compound  functional  remark  result
interface of InAlAs (In fraction 0.75) with GaSb, coherently strained to (001)-oriented InP  ML-HSE06 with spin–orbit coupling  this method failed a lab check  CBO (GaSb relative to In0.75Al0.25As) 0.70 eV
interface of ZnO with InAlN (In fraction 0.25), coherently strained to (0001)-oriented GaN  ML-HSE06 with spin–orbit coupling  this method failed a lab check  CBO (In0.25Al0.75N relative to ZnO) 0.46 eV
interface of GeSn (Sn fraction 0.0625) with ZnSe, coherently strained to (001)-oriented GaAs  ML-HSE06 with spin–orbit coupling  this method failed a lab check  CBO (ZnSe relative to Ge0.9375Sn0.0625) 0.14 eV
interface of ZnCdSe (Zn fraction 0.3125) with AlGaAs (Al fraction 0.5625), coherently strained to (110)-oriented GaAs  ML-HSE06 with spin–orbit coupling  this method failed a lab check  CBO (Al0.5625Ga0.4375As relative to Zn0.3125Cd0.6875Se) 0.88 eV
Ge/Si0.5Ge0.5 on GaAs(001)  ML-HSE06 with spin–orbit coupling  this method failed a lab check  CBO (Si0.5Ge0.5 relative to Ge) -0.27 eV
interface of MgTe with CdMgTe (Cd fraction 0.625), coherently strained to (001)-oriented CdTe  ML-HSE06 with spin–orbit coupling  this method failed a lab check  CBO (Cd0.625Mg0.375Te relative to MgTe) -0.69 eV
interface of AlAsSb (Sb fraction 0.1875) with Al0.5Ga0.5As0.4375Sb0.5625, coherently strained to (001)-oriented GaAs  ML-HSE06 with spin–orbit coupling  this method failed a lab check  CBO (Al0.5Ga0.5As0.4375Sb0.5625 relative to AlAs0.8125Sb0.1875) 0.22 eV
interface of InGaSb (In fraction 0.5) with InSb, coherently strained to (001)-oriented GaSb  ML-HSE06 with spin–orbit coupling  this method failed a lab check  CBO (InSb relative to In0.5Ga0.5Sb) -0.03 eV
interface of GaN with GaN, coherently strained to (10−10)-oriented GaN  ML-HSE06 with spin–orbit coupling  this method failed a lab check  CBO (second layer relative to the first layer) 0.00 eV
interface of AlGaAs (Al fraction 0.625) with ZnMgSe (Zn fraction 0.5), coherently strained to (001)-oriented Zn0.6875Cd0.3125Se  ML-HSE06 with spin–orbit coupling  this method failed a lab check  CBO (Zn0.5Mg0.5Se relative to Al0.625Ga0.375As) -0.17 eV
interface of In0.375Ga0.625As0.3125P0.6875 with Al0.0625Ga0.9375As0.875P0.125, coherently strained to (001)-oriented GaAs  ML-HSE06 with spin–orbit coupling  this method failed a lab check  CBO (Al0.0625Ga0.9375As0.875P0.125 relative to In0.375Ga0.625As0.3125P0.6875) 0.05 eV
Si0.3125Ge0.65625Sn0.03125/Si0.125Ge0.84375Sn0.03125 on Si0.75Ge0.25(001)  ML-HSE06 with spin–orbit coupling  this method failed a lab check  CBO (Si0.125Ge0.84375Sn0.03125 relative to Si0.3125Ge0.65625Sn0.03125) 0.07 eV
interface of AlGaAs (Al fraction 0.5) with GaAsP (P fraction 0.5625), coherently strained to (001)-oriented Al0.75Ga0.25P  ML-HSE06 with spin–orbit coupling  this method failed a lab check  CBO (GaAs0.4375P0.5625 relative to Al0.5Ga0.5As) 0.24 eV
interface of Hg0.3125Mg0.6875S0.3125Se0.6875 with ZnS, coherently strained to (001)-oriented Al0.4375Ga0.5625P  ML-HSE06 with spin–orbit coupling  this method failed a lab check  CBO (ZnS relative to Hg0.3125Mg0.6875S0.3125Se0.6875) 0.84 eV
Zn0.1875Cd0.8125S0.625Se0.375/Si0.84375Ge0.125Sn0.03125 on Hg0.3125Zn0.6875Se(110)  ML-HSE06 with spin–orbit coupling  this method failed a lab check  CBO (Si0.84375Ge0.125Sn0.03125 relative to Zn0.1875Cd0.8125S0.625Se0.375) 0.10 eV
Si0.4375Ge0.5625/Si0.40625Ge0.59375 on Si0.71875Ge0.28125(001)  ML-HSE06 with spin–orbit coupling  this method failed a lab check  CBO (Si0.40625Ge0.59375 relative to Si0.4375Ge0.5625) 0.01 eV
CdSe/InAs on GaAs(001)  ML-HSE06 with spin–orbit coupling  this method failed a lab check  CBO (InAs relative to CdSe) -0.04 eV
interface of In0.5Al0.5As0.5625Sb0.4375 with GaSb, coherently strained to (001)-oriented GaSb  ML-HSE06 with spin–orbit coupling  this method failed a lab check  CBO (GaSb relative to In0.5Al0.5As0.5625Sb0.4375) 0.09 eV
interface of SiGe (Ge fraction 0.90625) with In0.1875Al0.0625Ga0.75As0.625P0.375, coherently strained to (110)-oriented AlAs  ML-HSE06 with spin–orbit coupling  this method failed a lab check  CBO (In0.1875Al0.0625Ga0.75As0.625P0.375 relative to Si0.09375Ge0.90625) 0.10 eV
interface of InGaAs (In fraction 0.1875) with InAsP (P fraction 0.3125), coherently strained to (110)-oriented AlAs  ML-HSE06 with spin–orbit coupling  this method failed a lab check  CBO (InAs0.6875P0.3125 relative to In0.1875Ga0.8125As) -0.24 eV
interface of GaAsSb (Sb fraction 0.625) with In0.25Al0.75As0.25P0.75, coherently strained to (001)-oriented In0.6875Ga0.3125As  ML-HSE06 with spin–orbit coupling  this method failed a lab check  CBO (In0.25Al0.75As0.25P0.75 relative to GaAs0.375Sb0.625) 0.02 eV
interface of GaSb with InAlAs (In fraction 0.5), coherently strained to (001)-oriented In0.625Al0.375As  ML-HSE06 with spin–orbit coupling  this method failed a lab check  CBO (In0.5Al0.5As relative to GaSb) -0.39 eV
interface of InGaP (In fraction 0.5) with In0.1875Al0.8125As0.4375P0.5625, coherently strained to (001)-oriented GaAs  ML-HSE06 with spin–orbit coupling  this method failed a lab check  CBO (In0.1875Al0.8125As0.4375P0.5625 relative to In0.5Ga0.5P) -0.13 eV
interface of In0.9375Al0.0625As0.375P0.625 with AlAs, coherently strained to (001)-oriented InP  ML-HSE06 with spin–orbit coupling  this method failed a lab check  CBO (AlAs relative to In0.9375Al0.0625As0.375P0.625) 0.42 eV